Estimated by a model fitted to DFT

* monoclinic hafnium dioxide, Hf-site Ta neighboring Hf-site Fe: ML-predicted HSE06 (remark: shallow levels aren't counted) E(2−/3−) - E_VBM 5.58 eV